KMgBr₃(101̄4) slab (No. 194) by ML-DFT (r2SCAN) → surface energy σ 0.2 J m-2
Pd2PtAl6 (Immm) by ML-DFT-PBEsol → bulk modulus B0 126 GPa
Y₅Si₃/ZnO(0001̄) by ML-r²SCAN with HSE06 band edges (remark: this method failed a lab check) → barrier height ΦBn 0.0 eV
Y₀.₇Zr₀.₃O₁.₆₅/GaN by ML-r²SCAN with hybrid band edges (remark: a learned potential made the glass; this method failed a lab check) → electron injection barrier 1.5 eV
Al₂Ge₅O₁₃(101) slab (No. 15), from the bulk band edges by ML-hybrid DFT (HSE06) → ionization potential 9.0 eV
HfO₂/Mg₃Be interface by ML-DFT (r2SCAN) (remark: a learned potential made the glass; this method failed a lab check) → effective metal work function 3.3 eV
CrMo₂BO₆ (No. 62) by ML-DFT (r2SCAN) → ε∞ 6.1
Eu(HBr)(BBr₄)₂Br (No. 11) by ML-DFT (r2SCAN) → effective hole mass 4 m₀
AlAs–AlGaAs (50% Al) heterointerface, strained to Ge (110) by ML-HSE06 with spin–orbit coupling (remark: this method failed a lab check) → valence band offset of the first layer with respect to the second layer -0.3 eV
Fm-3m Li2Se(110) on P63/mmc Ti(0001) by ML-r²SCAN+rVV10 (remark: this method failed a lab check) → work of separation per unit area 1.7 J m-2
NaSbO₃–BaSnO₃ heterointerface, strained to LaScO₃ (001) by an ML model of a dielectric-dependent hybrid with spin–orbit coupling (remark: this method failed a lab check) → conduction band offset of the second layer with respect to the first layer 0.8 eV
Ti₃NbPb₂C₂(0001) slab (No. 156) by ML-RPBE → energy of nitrogen adsorption with the revised Perdew–Burke–Ernzerhof (RPBE) functional -2.2 eV
C20H14N4O4 (P-1), (001) surface, from the bulk band edges by ML-DFT (r2SCAN) → ionization potential 5.5 eV
La₄SnSbS₂ (No. 10) by ML-r²SCAN+rVV10 → bulk modulus B0 65 GPa
Ta5Be5Sb2N3F20 (P4/nmm) by ML-DFT (r2SCAN) → electron effective mass 4 m₀
β-(Al₀.₂₅Ga₀.₇₅)₂O₃–β-Al₀.₇₅In₀.₅Ga₀.₇₅O₃ heterointerface, strained to β-Al₁.₅In₀.₅O₃ (001) by an ML model of a dielectric-dependent hybrid with spin–orbit coupling (remark: this method failed a lab check) → valence band offset of the first layer with respect to the second layer -0.1 eV